Machine-learned estimates follow: all values approximate what the named method would give, and none is a calculation or measurement. Some random noise has been added.

The ML-predicted HSE06 number for the binding energy of the added interstitial of one C atom in an interstitial position attached to the vacancy-dopant cluster Be4V in elemental silicon (Si) (remark: all defects neutral) is 2.15 eV.
For Sn(100)/VC(001) with B impurities at 1.3e15 cm⁻² between film and substrate (remark: this method has passed no lab check, and failed one on pairs that react), the work of separation (relaxed separated slabs minus the joined interface, per unit area, with the impurity on its preferred side) at the ML-predicted r2SCAN+rVV10 level of theory is about 1.2 J m⁻².
For the energy of segregation (dopant at the optimal interface site minus dopant in the semiconductor) of the Cl_i defect at the Ta5B6 (relaxed from COD 1511648)/Si(110) interface (remark: an idealized interface), ML-predicted r2SCAN yields about -3.03 eV.
The ML-predicted HSE06 pair binding energy (neutral charge states, negative if unbound) for the nearest-neighbour configuration of the Au adatom and the N-on-Se substitution in 1L-WSe2 is about 1.67 eV.
ML-predicted r2SCAN puts the relaxed separation work (lower of the values for leaving the impurity on the film or on the substrate) for the Sr(001)/Ti-terminated TiB2(0001) junction incorporating Cl at a coverage of 2.50 ML (remark: not checked against measurements) at 0.6 J m⁻².
ML-predicted r2SCAN | Lu on Si(001) with one Fe atom in an interstitial position at the interface (remark: an idealized interface) | interfacial dopant segregation energy | -2.6 eV
Q: What is the ML-predicted r2SCAN segregation energy (negative when the best interface site is more stable than a site inside the semiconductor) for the Ta interstitial at the boundary between SiGe(001) and a film of NbGa3 (remark: an idealized interface)? A: -2.7 eV.
The ML-predicted HSE06 functional places the Eb for neutral pair from neutral constituents (isolated defects minus complex) for the As–Br complex (As_{O}–Br_{O}) in rutile titania at 1.7 eV.
In the case of the Ir(111)/MoB2(01-12) junction incorporating C at an areal density of 9.3 nm^-2 (remark: not checked against measurements), the work of adhesion (energy per area to part the interface into relaxed surfaces, leaving the impurity where the energy is lower) from ML-predicted r2SCAN is 3.6 J m⁻².
System: the Mn-Ti pair (Mn_{Si}–Ti_{Si}) in Si (silicon); functional: ML-predicted HSE06; binding energy (positive if they attract) (between neutral defects): about 1.3 eV.
The complex binding energy for neutral defects (isolated defects minus complex) that ML-predicted HSE06 assigns to Sr on Ge's site next to Ta on Ge's site in alpha-quartz GeO2 (P3121) is 4.7 eV.
At the ML-predicted r2SCAN+rVV10 level, the relaxed separation work for the interface between Cu(111) and B2O3(01-11) containing N at 1/3 monolayer coverage (remark: this method failed a lab check: a work of adhesion's change between two substrates) is 0.4 J m⁻².
ML-predicted HSE06 puts the binding energy (positive if they attract) (between neutral defects) for As substituting for Si complexed with interstitial vanadium in sinoite (disilicon dinitride oxide) at 3.57 eV.
Result for the nearest-neighbour configuration of As at a site normally held by Mo and a single Ru adatom in 1L-MoS2, ML-predicted HSE06 level, complex binding energy (sum of the two neutral formation energies minus that of the neutral pair): 3.85 eV.
Modelling the Al(111)/N-terminated Ti3AlN(001) junction incorporating 7.1e14 atoms/cm² of O (remark: not checked against measurements) with ML-predicted r2SCAN, one finds that the film-substrate work of separation (including relaxation, with the impurity remaining on the surface where it is more stable) is 0.8 J m⁻².
